Estimates, from a fitted model

Columns: ML-estimated coefficient of linear thermal expansion [10⁻⁶/K]; ML-estimated heat conductivity [W m⁻¹ K⁻¹]; ML-estimated melting point [K]
Bi3CaO7Sc 10.7 1.16 1446
AgCoS 14.0 1.69 1162
As3Dy5 (P6_3/mcm, No. 193) 11.8 4.03 2313
HNa(NO3)2 36.6 1.80 472
GdNiSi 11.7 9.3 1665
Zn0.9Ga0.1 24.8 58 689
Mo0.88V0.12 5.9 119 2579
Fe3O13Pr3Te2 8.9 2.13 1520
Iba2 Ba4Fe6O13 9.3 3.34 1800
Cmmm OFeH1.862Ti0.038 16.3 4.30 861
Ba8La6S2Se15 12.7 0.93 1770
KSb0.8Bi0.2S2 26.5 0.79 878
CuInV2 11.1 11.5 1421
TiO0.7N0.3 (Fm-3m, No. 225) 10.0 16.2 2562
KCaGdTe3O11 11.3 1.98 1457
AlNbO3 6.6 8.5 1987
FMnNaO4S 17.1 1.76 1052
CrGe2 17.8 3.87 1200
CuTiO3 7.8 4.08 1680
ClLaO4Tb2 11.8 2.79 2169
GaFe3P4 11.1 6.6 1328
Sc1.6Fe0.4O3 8.1 7.4 2252
Se3Sr2 16.0 1.24 1316
Mn2N0.1974O0.4606Si0.262 15.8 5.4 1484